These calculated values have been blurred a little, so none is exact

{"compound": "2H-MoS2", "system": "nearest-neighbour configuration of the C_S substitutional defect and the Se_S substitutional defect", "method": "approximate HSE06", "remark": "C_S–Se_S(-2) has its parts in two layers", "binding energy evaluated at the conduction band's bottom [eV]": 0.36}
{"compound": "wurtzite AlN", "system": "Zn_Al-Zn_Al complex", "method": "approximate HSE06", "binding energy (positive if they attract) (Zn_Al(-1) + Zn_Al(-1) → Zn_Al–Zn_Al(-2)) [eV]": -0.46}
{"compound": "3C-SiC", "system": "Be in place of one Si atom", "method": "approximate HSE06", "E_C − ε(-1/-2) [eV]": 1.04}
{"compound": "HfZrO4", "space_group": "Pc", "system": "La substituting for Zr next to Y substituting for Hf, an ordered alloy", "method": "approximate HSE06", "stabilization energy of the pair in La_Zr(-1) + Y_Hf(-1) → La_Zr–Y_Hf(-2) [eV]": -0.28}